Surrogate-model predictions

film of cubic La(100) on cubic BaSnO$_3$(100) / ML-estimated r2SCAN+rVV10 (remark: this method failed a lab check: work of separation) / W$_{sep}$: 3.35 J m-2
film of tetragonal Ni$_3$P(100) on spinel ZnRh$_2$O$_4$(100) / ML-estimated r2SCAN+rVV10 (remark: this method failed a lab check: work of separation) / W$_{sep}$: 2.73 J m-2
Ag(001)–MoN(10$\bar{1}$1) (δ-MoN structure) interface / ML-estimated r2SCAN+rVV10 (remark: this method has passed no lab check, and failed one on pairs that react) / W$_{sep}$: 2.08 J m-2
Ia-3d Y3Al5O12(100) on Pnnm FeP2(101) / ML-estimated r2SCAN+rVV10 / W$_{sep}$: 1.08 J m-2
film of face-centered cubic Pd(100) on monoclinic Bi$_2$In$_4$S$_9$(100) / ML-estimated r2SCAN+rVV10 (remark: this method failed a lab check: work of separation) / W$_{sep}$: 1.59 J m-2
film of cubic Li$_2$Te(110) on tetragonal Sr$_3$Ti$_2$O$_7$(001) / ML-estimated r2SCAN+rVV10 / W$_{sep}$: 0.53 J m-2
film of bct In(101) on monoclinic HfO$_2$(10$\bar{1}$) / ML-estimated r2SCAN+rVV10 (remark: this method failed a lab check: work of separation) / W$_{sep}$: 0.64 J m-2
P-3m1 Cs2PtC2(11-20) on P4/ncc Sr3SiO5(110) / ML-estimated r2SCAN+rVV10 / W$_{sep}$: 0.9 J m-2
film of D0a Cu$_3$Al(100) on orthorhombic NiSi(011) / ML-estimated r2SCAN+rVV10 / W$_{sep}$: 2.83 J m-2
Pm-3n W(110) on Pnnm Zr2Se(100) / ML-estimated r2SCAN+rVV10 / W$_{sep}$: 2.82 J m-2
film of spinel MgSc$_2$S$_4$(110) on cubic ZnS(110) / ML-estimated r2SCAN+rVV10 / W$_{sep}$: 0.62 J m-2
film of cubic InAs(100) on B3 AlSb(110) / ML-estimated r2SCAN+rVV10 / W$_{sep}$: 0.89 J m-2
film of orthorhombic RuP$_2$(010) on cuprite Cu$_2$O(111) / ML-estimated r2SCAN+rVV10 / W$_{sep}$: 1.98 J m-2
Fm-3m VN(100) on Fm-3m Co2MnSi(110) / ML-estimated r2SCAN+rVV10 / W$_{sep}$: 2.39 J m-2
Pbam Y4C5(010) on Fm-3m Pd(100) / ML-estimated r2SCAN+rVV10 / W$_{sep}$: 3.69 J m-2
film of hexagonal NbB$_2$(0001) on α-Ti$_3$AlC$_2$(0001) / ML-estimated r2SCAN+rVV10 / W$_{sep}$: 7.42 J m-2
film of hexagonal NiSb(10$\bar{1}$1) on orthorhombic Ca$_3$SiO(110) / ML-estimated r2SCAN+rVV10 (remark: this method failed a lab check: work of separation) / W$_{sep}$: 1.78 J m-2
film of orthorhombic Pd$_2$B(101) on cubic Rb$_3$AuO(110) / ML-estimated r2SCAN+rVV10 (remark: this method failed a lab check: work of separation) / W$_{sep}$: 0.89 J m-2
film of cubic GaAs(100) on tetragonal Cu$_2$WS$_4$(001) / ML-estimated r2SCAN+rVV10 / W$_{sep}$: 0.5 J m-2
film of NaCl-type InTe(111) on cubic MgAu(111) / ML-estimated r2SCAN+rVV10 / W$_{sep}$: 1.35 J m-2
film of hexagonal Na$_3$Sb(10$\bar{1}$0) on orthorhombic V$_2$MoO$_8$(010) / ML-estimated r2SCAN+rVV10 / W$_{sep}$: 1.34 J m-2
film of cubic HoTe(100) on hexagonal Mg(10$\bar{1}$0) / ML-estimated r2SCAN+rVV10 / W$_{sep}$: 0.97 J m-2
film of tetragonal NbP(001) on cubic NaF(100) / ML-estimated r2SCAN+rVV10 (remark: this method failed a lab check: work of separation) / W$_{sep}$: 1.2 J m-2
film of cubic BaNbO$_3$(110) on face-centered cubic Rh(111) / ML-estimated r2SCAN+rVV10 / W$_{sep}$: 2.1 J m-2